# Neural-network predictions for known or invented materials

CoAg$_2$Sn [Fm-3m], (211) facet by ML-DFT-r2SCAN -> electron work function 4.39 eV
SrNp$_2$Cd$_2$SO$_9$ [C2/m] by ML-r2SCAN+U (remark: without LO-TO splitting) -> highest optical phonon frequency at Γ 866 cm⁻¹
Mg3MnSi3As6 [I4/mmm], Ge on As's site by ML-DFT-HSE06 (remark: further charges may be stable) -> charge-state transition level (0/−) referenced to the VBM 0.35 eV
ThTaN$_3$ [Cmcm] by ML-DFT-r2SCAN -> predicted electronic band gap 0.37 eV
KCuHfSeS$_2$ [Cmcm] by ML-HSEsol -> high-frequency dielectric constant 6.16
NiSi$_2$(110) [Fm-3m] on top of Pd$_2$Si(10-10) [P-62m] by ML-r2SCAN+rVV10 (remark: this method failed a lab check) -> W$_{sep}$ 2.71 J/m²
Cs$_2$VI$_2$Br$_4$ [I4/mmm] by ML-r2SCAN+U+rVV10 -> hole effective mass 1.37 mₑ
amorphous potassium-silicon-antimony-selenium (47 at.% K, 7 at.% Si, 12 at.% Sb and 34 at.% Se) by ML-DFT-r2SCAN (remark: a learned potential made the glass) -> static relative permittivity ε$_r$ 12.6
YZn on Si(001), with As segregated at the interface by ML-r2SCAN with HSE06 band edges (remark: this method failed a lab check) -> E$_c$ − E$_F$ at the interface 0.15 eV
β-AlGaO$_3$/β-(Al$_x$Ga$_{1-x}$)$_2$O$_3$ (x = 0.375) heterostructure on β-Al$_{1.5}$Ga$_{0.5}$O$_3$(−201) by an ML model of a dielectric-dependent hybrid+SOC (remark: this method failed a lab check) -> band offset CBM(β-Al$_{0.75}$Ga$_{1.25}$O$_3$) − CBM(β-AlGaO$_3$) -0.28 eV
SiGeSe$_4$ [P3], (11-20) facet by ML-r2SCAN+rVV10 -> ionisation energy 5.78 eV
amorphous Ge15Si33Se52 by an ML model of a learned potential -> density 3.54 g/cm3
Mo$_2$Co$_3$Ge [P6$_3$/mmc] by ML-DFT-PBEsol -> shear modulus G 136 GPa
Zn3Sb2O8 [Pm], Zn migration by the interstitial mechanism, charge: 2, path: the easiest by ML-HSE06 on a learned potential's paths -> diffusion barrier 0.80 eV
La$_2$GeS [R-3m] by ML-r2SCAN+rVV10 -> incompressibility 67 GPa
Ca2V3O8 [P63], at 300 K by ML-r2SCAN+U -> lattice thermal conductivity without isotope scattering 2.94 W m⁻¹ K⁻¹
Pd$_3$Y/HfO$_2$ by ML-DFT-r2SCAN (remark: a learned potential made the glass; this method failed a lab check) -> EWF 4.15 eV
MgAl$_2$OF$_{10}$ [P-42$_1$c] by ML-DFT-HSE06 -> high-frequency dielectric constant 1.91
C$_8$H$_{12}$Br$_4$CuN$_6$ [P2$_1$/c] by ML-r2SCAN+rVV10 -> predicted electronic band gap 1.13 eV
FeNi/Al$_2$O$_3$, with 2 O/nm² at the interface by ML-DFT-r2SCAN (remark: a learned potential made the glass) -> unrelaxed work of separation 1.90 J/m²
amorphous Si49La32Al19 oxide by ML-DFT-r2SCAN (remark: a learned potential made the glass) -> per-atom formation energy -3.25 eV atom⁻¹
Cu$_2$BeSnSe$_4$ [I-42m] by ML-DFT-HSE06 -> predicted electronic band gap 0.65 eV
La2MnRu2Se6O [P63mc] by ML-DFT-r2SCAN -> E$_f$ -1.44 eV atom⁻¹
Li2Zn6Co3B3W3 [Cmm2] by ML-DFT-r2SCAN -> E$_f$ -0.13 eV atom⁻¹
monolayer WS2 on Ni(100) by ML-r2SCAN+rVV10 -> unrelaxed work of separation W$_{sep}$ 1.52 J/m²
PRhSe [P21], (100) surface by an ML model of the study of adsorption in HSE06 (starting from r2SCAN+rVV10's structures) -> sulfur adsorption energy calculated with the HSE06 hybrid functional -0.31 eV
C8H12ClNO2 [Cc], at 300 K by ML-DFT-r2SCAN -> lattice thermal conductivity without isotope scattering 1.15 W m⁻¹ K⁻¹
CuZn(110) on LaScO3(100) (orthorhombic perovskite structure) by ML-r2SCAN+rVV10 (remark: this method failed a lab check) -> W$_{sep}$ 1.12 J/m²
RuZn$_3$ on AlSb(110) by ML-r2SCAN with HSE06 band edges (remark: this method failed a lab check) -> E$_c$ − E$_F$ at the interface 0.96 eV
La$_3$CuSiSe$_7$ [P6$_3$], N$_\text{Se}$ by ML-r2SCAN+rVV10 with HSE06 band edges (remark: further charges may be stable) -> charge-state transition level (0/−) referenced to the VBM 0.40 eV
ScNiGa$_2$ on AlAs(001) by ML-r2SCAN with HSE06 band edges (remark: this method failed a lab check) -> E$_c$ − E$_F$ at the interface 0.60 eV
SrNi$_4$In [F-43m], (100) facet by ML-DFT-r2SCAN -> electron work function 3.07 eV